Surrogate-model predictions

With ML-estimated r2SCAN+rVV10, we obtain for Fm-3m VN(100) on P4/mmm TiAlN2(001) [rock salt (100)] a work of separation of 3.84 J/m².
Calculations on a film of NiSi2 (110) on SnO2 (100) with ML-estimated r2SCAN+rVV10 (remark: this method failed a lab check: work of separation) yield a work of separation of 1.72 J/m².
With ML-estimated r2SCAN+rVV10, we obtain for a film of LiPd (10-11) on PbO (100) (remark: this method failed a lab check: work of separation) a work of separation of 0.9 J/m².
With ML-estimated r2SCAN+rVV10, we obtain for a film of Cu (100) on PrMg2 (111) a work of separation of 2.35 J/m².
Calculations on a film of SrCeN2 (10-14) on BaO2 (001) with ML-estimated r2SCAN+rVV10 yield a work of separation of 1.42 J/m².
Calculations on Cmcm TaB(001) on C2 Ni5Ge3(110) with ML-estimated r2SCAN+rVV10 yield a work of separation of 4.31 J/m².
With ML-estimated r2SCAN+rVV10, we obtain for a film of WSe2 (0001) on CaO (100) a work of separation of 0.4 J/m².
Calculations on a film of LaMg3 (111) on AlGaN2 (110) [wurtzite (10-10)] with ML-estimated r2SCAN+rVV10 (remark: this method failed a lab check: work of separation) yield a work of separation of 2.39 J/m².
With ML-estimated r2SCAN+rVV10, we obtain for a film of PtGe2 (110) on InVO4 (010) (remark: this method failed a lab check: work of separation) a work of separation of 1.03 J/m².
Calculations on a film of Tc (0001) on Pt6Si5 (001) with ML-estimated r2SCAN+rVV10 yield a work of separation of 4.18 J/m².
Calculations on a film of TiRu (110) on CoSi (100) with ML-estimated r2SCAN+rVV10 yield a work of separation of 4.59 J/m².
Calculations on P4/mmm NbRu(101) on C2/m Pt3Si(11-1) with ML-estimated r2SCAN+rVV10 yield a work of separation of 4.41 J/m².
Calculations on R-3m Bi(01-12) on P-421m BaSe3(001) with ML-estimated r2SCAN+rVV10 (remark: this method failed a lab check: work of separation) yield a work of separation of 0.4 J/m².
Calculations on a film of Pt2Si3 (0001) on CoSi2 (111) with ML-estimated r2SCAN+rVV10 yield a work of separation of 3.7 J/m².
Calculations on Pnnm NiSb2(110) on Pnma CaTiO3(001) with ML-estimated r2SCAN+rVV10 (remark: this method failed a lab check: work of separation) yield a work of separation of 0.78 J/m².
Calculations on P6/mmm CoSn(0001) on P63/mmc Pt2Si3(0001) with ML-estimated r2SCAN+rVV10 yield a work of separation of 3.32 J/m².
With ML-estimated r2SCAN+rVV10, we obtain for a film of HfS2 (0001) on La4O4Se3 (110) a work of separation of 0.46 J/m².
With ML-estimated r2SCAN+rVV10, we obtain for a film of DyH2 (111) on GaS (0001) (remark: this method failed a lab check: work of separation) a work of separation of 0.86 J/m².
Calculations on a film of hexagonal BN (0001) on K2PtCl6 (111) with ML-estimated r2SCAN+rVV10 yield a work of separation of 0.27 J/m².
Calculations on a film of ZrTe5 (010) on TiAl3 (101) with ML-estimated r2SCAN+rVV10 yield a work of separation of 1.23 J/m².
With ML-estimated r2SCAN+rVV10, we obtain for a film of RuAl (110) on MgIn2S4 (100) (remark: this method failed a lab check: work of separation) a work of separation of 1.73 J/m².
With ML-estimated r2SCAN+rVV10, we obtain for a film of CuAl (11-2) on PtSn (10-11) a work of separation of 3.12 J/m².
With ML-estimated r2SCAN+rVV10, we obtain for P4/nmm SnO(001) on P4/nmm LaOF(100) a work of separation of 0.38 J/m².
With ML-estimated r2SCAN+rVV10, we obtain for a film of GdScO3 (100) on cubic La2O3 (110) a work of separation of 1.47 J/m².
Calculations on I4/mmm Pa(110) on Fm-3m Be2C(111) with ML-estimated r2SCAN+rVV10 (remark: this method failed a lab check: work of separation) yield a work of separation of 2.5 J/m².
Calculations on a film of Bi2O2Te (101) on Nd2O3 (0001) with ML-estimated r2SCAN+rVV10 yield a work of separation of 0.54 J/m².
Calculations on a film of Ca (111) on Pt (110) with ML-estimated r2SCAN+rVV10 yield a work of separation of 4.17 J/m².
Calculations on the Zn (0001)/Y2Si2O7 (111) (thortveitite type) interface with ML-estimated r2SCAN+rVV10 (remark: this method failed a lab check: a work of adhesion's change between two substrates) yield a work of separation of 0.6 J/m².
Calculations on a film of VH2 (111) on cubic C (111) with ML-estimated r2SCAN+rVV10 (remark: this method failed a lab check: work of separation) yield a work of separation of 4.05 J/m².
Calculations on a film of Pt3Si (10-1) on GaAs (110) with ML-estimated r2SCAN+rVV10 (remark: this method failed a lab check: work of separation) yield a work of separation of 1.82 J/m².
With ML-estimated r2SCAN+rVV10, we obtain for a film of RuB2 (001) on PtCoO2 (01-12) a work of separation of 2.53 J/m².
Calculations on CoAl(110) on Ti-ended Ti2SnC(0001) (211 MAX structure) with ML-estimated r2SCAN+rVV10 (remark: this method has passed no lab check, and failed one on pairs that react) yield a work of separation of 4.66 J/m².